Task: estimate the ML-hybrid DFT (HSE06) result for Ti₂Cs₂O₅ in C2/m, no. 12.
Answer: electronic permittivity 3.34

Q: What does ML-HSE06 on a learned potential's paths give for F vacancy hopping in Sr₃LaC₂N₄F₅ in Cm, no. 8 (ion charge: -1, path: the easiest)?
A: The migration barrier is 0.62 eV.